Compound & Functional & Remark & Hole barrier [eV] \\
\hline
film of Hf$_2$Ga$_3$ on 3C-SiC (110) & ML-r2SCAN with HSE06 band edges & this method failed a lab check & 1.7 \\
film of IrGa on Si (111), with interfacial As & ML-r2SCAN with HSE06 band edges & this method failed a lab check & 0.7 \\
film of ZrGe on GaN (10$\bar{1}$0) & ML-r2SCAN with HSE06 band edges & this method failed a lab check & 2.3 \\
film of Ti$_3$Au on GaN (000$\bar{1}$) & ML-r2SCAN with HSE06 band edges & this method failed a lab check & 2.7 \\
film of PdH on diamond (111) & ML-r2SCAN with HSE06 band edges & this method failed a lab check & 1.0 \\
ScIr on β-Ga2O3(100) & ML-r2SCAN with HSE06 band edges & this method failed a lab check & 4.1 \\
VB2 on ZnSe(001) & ML-r2SCAN with HSE06 band edges & this method failed a lab check & 1.2 \\
film of ScSn$_2$ on Ge (111) & ML-r2SCAN with HSE06 band edges & this method failed a lab check & 0.3 \\